Predictions of a model fitted to DFT for materials that may not exist (not first-principles results):

[ML-r2SCAN+rVV10] amorphous Te63Zr23Se14 oxide (remark: a learned potential made the glass): gravimetric density = 5.2 g/cm3
[ML-DFT (r2SCAN)] Mg3Cu2Zn7 (R-3m): shear elastic modulus = 49 GPa
[ML-PBEsol+SOC] hexagonal Ba2AgAuBi2 (P-6m2): bulk resistivity at room temperature = 61 micro-ohm cm
[ML-r2SCAN+rVV10] amorphous Zn48Ba27Ga25 oxide (remark: a learned potential made the glass): gravimetric density = 5.4 g/cm3
[ML-DFT (r2SCAN)] Ca2RhB10 (Pbam): bare plasma frequency ωpl = 2.4 eV
[ML-DFT (r2SCAN)] Nb4GaSi (P4/mcc): shear elastic modulus = 113 GPa
[ML-HSE06+SOC] AlP0.875Sb0.125/Al0.875Ga0.125As0.9375P0.0625 on GaAs(001) (remark: this method failed a lab check): conduction-band offset (Al0.875Ga0.125As0.9375P0.0625 minus AlP0.875Sb0.125) = 0.4 eV
[ML-DFT (r2SCAN)] La/ZnO (0001) interface: interface energy per unit area = -7.1 J m⁻²
[an ML model of a learned potential] amorphous Ta0.42La0.34Al0.24O1.92: specific mass = 6.1 g/cm3
[ML-r2SCAN and r2SCAN+rVV10] monoclinic ZnLaSbSe4 (P2/m): static dielectric constant = 29
[ML-DFT (r2SCAN)] amorphous Mg0.39Al0.32Ta0.22Ga0.07O1.525 (remark: a learned potential made the glass): form. energy = -2.9 eV atom⁻¹
[ML-r2SCAN+rVV10 with HSE06 band edges] Bi2Se3O10 (100) on a Mg2SiO4 (010) substrate: valence-band offset (Bi2Se3O10 minus Mg2SiO4) = 0.0 eV
[ML-r2SCAN+rVV10] NaCl (110)/NiF2 (100) junction (remark: this method failed a lab check): ideal work of separation = 0.6 J m⁻²
[ML-DFT (r2SCAN)] K4NpF10 (I4/m): B0 = 34 GPa
[ML-DFT (r2SCAN)] crystalline Ta3ZrN4/a-ZrO2 (remark: a learned potential made the glass): unrelaxed Wad = 1.2 J m⁻²
[an ML model of a dielectric-dependent hybrid+SOC] junction between BiScO3 and K0.5Ag0.5Nb0.75Sb0.25O3, (001) orientation, at the in-plane lattice constant of SrTiO3 (remark: this method failed a lab check): conduction-band offset (K0.5Ag0.5Nb0.75Sb0.25O3 minus BiScO3) = -1.4 eV